About these data: all values are estimated by a machine-learned model of the named method and are neither calculated nor measured. Some random noise has been added.

In the case of one F atom in an interstitial position located at the germanium(001)/titanium disilicide (C54) boundary (remark: an idealized interface), the interface segregation energy (lowest-energy interface site minus semiconductor bulk site) from ML-DFT (r2SCAN) is -1.9 eV.
Our ML-DFT (r2SCAN) estimate of the bulk-to-interface transfer energy (dopant energy at the best interface site minus that in the semiconductor) for the beryllium (hcp)/silicon(110) interface with Se on the Si sublattice (remark: an idealized interface) is -1.8 eV.
Q: What is the ML-DFT (r2SCAN) interface segregation energy for an interstitial Ta atom sitting between the Ir2Si film and the silicon(111) surface (remark: an idealized interface)? A: -2.9 eV.
Modelling Be on the Ge sublattice where V3Ge meets germanium(110) (remark: an idealized interface) with ML-DFT (r2SCAN), one finds that the segregation energy (energy change on moving the dopant from inside the semiconductor to its most stable interface site) is -0.6 eV.
ML-DFT (r2SCAN) dopant segregation energy (best interface site relative to the semiconductor interior, negative if the interface is preferred) for vanadium at an interstitial site at the interface that SiGe(001) forms with hafnium carbide (remark: an idealized interface): about -2.06 eV.
Evaluating the segregation energy (final minus initial energy as the dopant leaves the semiconductor interior for the best interface site) for a single Te atom replacing Si at the interface of Ni5Ga3 on silicon(111) (remark: an idealized interface) with ML-DFT (r2SCAN) gives about -0.7 eV.
ML-DFT (r2SCAN) puts the interfacial segregation energy for the S-on-Si substitution at the interface of silicon(110) with an overlayer of dimolybdenum carbide (remark: an idealized interface) at -3.0 eV.
ML-DFT (r2SCAN) segregation energy (energy change on moving the dopant from inside the semiconductor to its most stable interface site) for an interstitial O atom at an interface site in the a-TaYO4/silicon(001) stack (remark: an idealized interface; a learned potential made the glass): -1.0 eV.
As for the calcium digermanide/silicon(111) heterointerface hosting substitutional Al on the Si site (remark: an idealized interface), the solute segregation energy (energy with the dopant at its preferred interface site less that with it in the semiconductor) with ML-DFT (r2SCAN) comes out at -0.3 eV.
Evaluating the segregation energy for the Be-on-Si substitution at the plane of contact between Pd2Ge and silicon(111) (remark: an idealized interface) with ML-DFT (r2SCAN) gives about -1.4 eV.
According to ML-DFT (r2SCAN), the interfacial dopant segregation energy for the a-Zr0.6Tm0.4O1.54N0.17/silicon(001) interface with the As_Si substitutional defect (remark: an idealized interface; a learned potential made the glass) equals -1.0 eV.
Going by ML-DFT (r2SCAN), the segregation energy (energy change on moving the dopant from inside the semiconductor to its most stable interface site) for B at a site normally held by Si sitting between the a-Sc0.6La0.4O1.5 film and the silicon(001) surface (remark: an idealized interface; a learned potential made the glass) should be -0.5 eV.
According to ML-DFT (r2SCAN), the dopant segregation energy (positive if the dopant prefers the semiconductor interior to every interface site) for Zr at an interstitial site at the interface of PdGa on silicon(110) (remark: an idealized interface) equals -2.01 eV.
Note that the ML-DFT (r2SCAN) bulk-to-interface transfer energy (dopant energy at the best interface site minus that in the semiconductor) for an extra O atom between lattice sites at the plane of contact between Hf5Si3 and silicon(111) (remark: an idealized interface) is -0.63 eV.
The predicted dopant segregation energy for the Cu_i defect at the interface of hafnium on silicon(110) (remark: an idealized interface), using ML-DFT (r2SCAN), is about -1.5 eV.
Applied to ScPd3 (relaxed from COD 1523568) on silicon(111) with Sn substituting for Si at the interface (remark: an idealized interface), ML-DFT (r2SCAN) gives the segregation energy (energy change on moving the dopant from inside the semiconductor to its most stable interface site) as -0.25 eV.
Evaluating the dopant segregation energy (best interface site relative to the semiconductor interior, negative if the interface is preferred) for one H atom in an interstitial position at the interface that silicon(111) forms with Y5Ge3 (remark: an idealized interface) with ML-DFT (r2SCAN) gives about -1.26 eV.
